Approximate values from a learned model (not calculations).

Formula, Functional, Remark, Density [g/cm³]
amorphous Zr75Ti20C5, ML-r²SCAN, a learned potential made the glass, 6.13
melt-quenched amorphous MgInSe (atomic ratio Mg:In:Se = 41:11:48), ML-r2SCAN+rVV10, a learned potential made the glass, 4.09
melt-quenched amorphous Sn25.3Ga6.8Zn3.6O64.3, ML-r2SCAN+rVV10, a learned potential made the glass, 6.34
"melt-quenched amorphous Si–Zr–Ba–O–N (27.6 at.% Si, 6.4 at.% Zr, 6 at.% Ba, 31.8 at.% O and 28.2 at.% N)", ML-r2SCAN+rVV10, a learned potential made the glass, 3.76